Q: What does ML-HSE06 give for amorphous yttrium silicon oxynitride (Si/(Y+Si) = 0.49, N/(N+O) = 0.36) (remark: a learned potential made the glass)?
A: The estimated bandgap with tail states is 4.25 eV.

Task: estimate the ML-r²SCAN result for NaTiBO$_{4}$ in #82.
Answer: heat of formation -2.78 eV atom⁻¹